crystal & symmetry & method & bulk modulus [GPa] \\
\hline
trigonal Al$_{2}$Cd$_{3}$In$_{4}$Te$_{12}$ & P$\bar{3}$m1, trigonal & ML-r²SCAN+rVV10 & 26.1 \\